Machine-learning estimates, not calculations

We ran surrogate r2SCAN+rVV10 on the α-MoB(001)/hexagonal MoS2(0001) interface (remark: this method failed a lab check: work of separation) and found that its interfacial work of separation is 0.7 J m-2.
When I4/m Nb5Te4(110) on P-3m1 SnS2(0001) is calculated with surrogate r2SCAN+rVV10 (remark: this method failed a lab check: work of separation), the interfacial work of separation is 0.4 J m-2.
When Fm-3m LaTe(100) on P4/nmm BiOBr(001) is calculated with surrogate r2SCAN+rVV10 (remark: this method failed a lab check: work of separation), the interfacial work of separation is 0.5 J m-2.
We ran surrogate r2SCAN+rVV10 on Fd-3m Si(110) on Fm-3m Xe(111) and found that its interfacial work of separation is 0.2 J m-2.
We ran surrogate r2SCAN+rVV10 on the tetragonal Pd4S(001)/orthorhombic P2O5(100) interface (remark: this method failed a lab check: work of separation) and found that its interfacial work of separation is 0.5 J m-2.
When the body-centered tetragonal In(001)/hexagonal Pt2B(10-10) interface is calculated with surrogate r2SCAN+rVV10, the interfacial work of separation is 2.2 J m-2.
When the monoclinic Nb6C5(021)/orthorhombic PbO(100) interface is calculated with surrogate r2SCAN+rVV10 (remark: this method failed a lab check: work of separation), the interfacial work of separation is 1 J m-2.
We ran surrogate r2SCAN+rVV10 on Pnma BaI2(001) on Fdd2 PtF4(010) and found that its interfacial work of separation is 1 J m-2.
When the WC-type MoP(0001)/α-Pa(110) interface is calculated with surrogate r2SCAN+rVV10, the interfacial work of separation is 5 J m-2.
When AgMg(110) on NbN(110) (rock salt structure) is calculated with surrogate r2SCAN+rVV10 (remark: this method has passed no lab check, and failed one on pairs that react), the interfacial work of separation is 2.5 J m-2.
We ran surrogate r2SCAN+rVV10 on Pnnm CuSe2(101) on Cmce Ba5Sb4(201) (remark: this method failed a lab check: work of separation) and found that its interfacial work of separation is 1.2 J m-2.
We ran surrogate r2SCAN+rVV10 on the hcp Lu(0001)/cubic SnTe(111) interface (remark: this method failed a lab check: work of separation) and found that its interfacial work of separation is 2.2 J m-2.
We ran surrogate r2SCAN+rVV10 on Pm-3n V3Ge(110) on P63/mmc Lu(10-10) and found that its interfacial work of separation is 3.6 J m-2.
When Fm-3m NbN(100) on I-42d CuInS2(110) is calculated with surrogate r2SCAN+rVV10 (remark: this method failed a lab check: work of separation), the interfacial work of separation is 1.2 J m-2.
We ran surrogate r2SCAN+rVV10 on the tetragonal BaNb4O6(001)/fcc Cu(111) interface and found that its interfacial work of separation is 1.5 J m-2.
When the hexagonal Hf2S(0001)/orthorhombic RuP2(001) interface is calculated with surrogate r2SCAN+rVV10 (remark: this method failed a lab check: work of separation), the interfacial work of separation is 4.4 J m-2.
We ran surrogate r2SCAN+rVV10 on the fcc Ag(110)/kesterite Cu2ZnGeTe4(001) interface (remark: this method failed a lab check: work of separation) and found that its interfacial work of separation is 1.4 J m-2.
We ran surrogate r2SCAN+rVV10 on I4/mmm Pt2Si(101) on Pnma Ca2GeO4(100) (remark: this method failed a lab check: work of separation) and found that its interfacial work of separation is 0.8 J m-2.
We ran surrogate r2SCAN+rVV10 on the tetragonal SrTiN2(001)/orthorhombic As2O5(100) interface and found that its interfacial work of separation is 2.1 J m-2.
When P63/mmc Ru(0001) on Pm-3m ThRh3(110) is calculated with surrogate r2SCAN+rVV10, the interfacial work of separation is 4.4 J m-2.
We ran surrogate r2SCAN+rVV10 on the fcc Pt(111)/B2 YAg(111) interface and found that its interfacial work of separation is 4.8 J m-2.
We ran surrogate r2SCAN+rVV10 on the orthorhombic ScGe2(021)/hexagonal BaAgSb(0001) interface (remark: this method failed a lab check: work of separation) and found that its interfacial work of separation is 0.8 J m-2.
We ran surrogate r2SCAN+rVV10 on C2/m Hf2Te(001) on Pm-3m AuZn(110) and found that its interfacial work of separation is 1.4 J m-2.
We ran surrogate r2SCAN+rVV10 on the MAX-phase Zr2InN(10-10)/α-Ti2Se(100) interface and found that its interfacial work of separation is 2.6 J m-2.